ML-r²SCAN gives ErMgSn (I4/mmm, #139) an imaginary part of the dielectric constant due to interband transitions at 2 eV of 15.4.

ML-r²SCAN gives CoNiGeGa (F-43m) an imaginary part of the dielectric constant due to interband transitions at 2 eV of 17.1.

ML-r²SCAN gives P2ScZr (P4/mmm, #123) an imaginary part of the dielectric constant due to interband transitions at 2 eV of 8.4.

ML-r²SCAN gives As4HfIr4La2 (Pmmm, #47) an imaginary part of the dielectric constant due to interband transitions at 2 eV of 16.2.

ML-r²SCAN gives HfY12Zn3 (P4/mmm, #123) an imaginary part of the dielectric constant due to interband transitions at 2 eV of 15.3.

ML-r2SCAN+rVV10 gives In4Sb2SmTe (I-42m, #121) an imaginary part of the dielectric constant due to interband transitions at 2 eV of 19.7.

ML-r²SCAN gives NbNi2Pd (Pmmn, #59) an imaginary part of the dielectric constant due to interband transitions at 2 eV of 34.6.

ML-r²SCAN predicts that In3ScTi2 (Fmmm, #69) has an imaginary part of the dielectric constant due to interband transitions at 2 eV of 19.5.

ML-r²SCAN predicts that Cu6As (R-3m) has an imaginary part of the dielectric constant due to interband transitions at 2 eV of 18.3.

ML-r²SCAN gives Nb3Si4Y2 (P2_1/c, #14) an imaginary part of the dielectric constant due to interband transitions at 2 eV of 18.4.

ML-r²SCAN predicts that CoRhScTi (P4mm, #99) has an imaginary part of the dielectric constant due to interband transitions at 2 eV of 17.5.

ML-r2SCAN+rVV10 predicts that Bi2GaNi4 (Cmmm, #65) has an imaginary part of the dielectric constant due to interband transitions at 2 eV of 17.4.

ML-r²SCAN predicts that AuIn3Sn4Sr2 (Pbam, #55) has an imaginary part of the dielectric constant due to interband transitions at 2 eV of 25.5.

ML-r²SCAN predicts that Co2Ge7Sr3 (Cmmm, #65) has an imaginary part of the dielectric constant due to interband transitions at 2 eV of 16.2.

ML-r²SCAN gives Cu2Rh3Sr (P6/mmm, #191) an imaginary part of the dielectric constant due to interband transitions at 2 eV of 22.0.

ML-r²SCAN gives LaRhS (P3m1, #156) an imaginary part of the dielectric constant due to interband transitions at 2 eV of 18.1.